Neural-network predictions for known or invented materials (not calculations).

[ML-r2SCAN+rVV10] In2SiSbS4 (P2/m, no. 10): interband ε2 (2 eV) = 14.3
[ML-r2SCAN] In2Ga4SiPd8Pt4Au8 (P1, no. 1): interband ε2 (2 eV) = 17.1